| Formula | Space group | System | Theory | Surface energy [J/m2] |
|---|---|---|---|---|
| trigonal Zr<sub>2</sub>Se (zirconium selenide) | P-3m1, No. 164 | (10-11) slab | ML-r²SCAN | 1.29 |
| orthorhombic Na<sub>3</sub>MoN<sub>3</sub> (sodium molybdenum nitride) | Cmc2<sub>1</sub>, No. 36 | (100) slab | ML-r²SCAN | 0.62 |
| YFe2P2 | I4/mmm | (105) surface | ML-r²SCAN | 1.46 |
| tetragonal Sc-Ru-Ga compound ScRu<sub>2</sub>Ga<sub>2</sub>(110) slab | P4/mbm, No. 127 | - | ML-LDA | 2.01 |